Surrogate-model predictions

ML-predicted r²SCAN+rVV10 run on rhombohedral antimony (011̄5) covered by orthorhombic chromium monoboride (021) finished: work of separation = 2.69 J/m²
ML-predicted r²SCAN+rVV10 run on Pnnm Pd2B(110) on P-3m1 PtTe2(0001) finished: work of separation = 1.29 J/m²
ML-predicted r²SCAN+rVV10 run on cubic iridium (111) covered by pyrite-type palladium diarsenide (111) finished: work of separation = 3.35 J/m²
ML-predicted r²SCAN+rVV10 run on hexagonal Ti₂AlC (0001) covered by monoclinic Ir₄Si₅ (001) finished: work of separation = 4.62 J/m²
ML-predicted r²SCAN+rVV10 run on NaTl-type LiGa (111) covered by hexagonal Pt₂Si₃ (0001) finished: work of separation = 1.85 J/m²
ML-predicted r²SCAN+rVV10 run on monoclinic hafnium triselenide (101̄) covered by fcc copper (110) (remark: this method failed a lab check: work of separation) finished: work of separation = 1.58 J/m²
ML-predicted r²SCAN+rVV10 run on anti-Ruddlesden-Popper Ca₄P₂O (001) covered by orthorhombic chrome carbide (001) (remark: this method failed a lab check: work of separation) finished: work of separation = 1.8 J/m²
ML-predicted r²SCAN+rVV10 run on monoclinic bismuth scandate (010) covered by orthorhombic strontium zirconate (001) finished: work of separation = 2.41 J/m²
ML-predicted r²SCAN+rVV10 run on monoclinic vanadium pentoxide (001) covered by trigonal CaZn₂As₂ (0001) finished: work of separation = 0.6 J/m²
ML-predicted r²SCAN+rVV10 run on CsCl-type HoHg (111) covered by rhombohedral bismuth (0001) finished: work of separation = 1.8 J/m²
ML-predicted r²SCAN+rVV10 run on P63/mmc LiO(0001) on C2/m MnPS3(001) finished: work of separation = 0.45 J/m²
ML-predicted r²SCAN+rVV10 run on P21/m Ta2Se3(10-1) on R-3c GaF3(01-12) (remark: this method failed a lab check: work of separation) finished: work of separation = 0.46 J/m²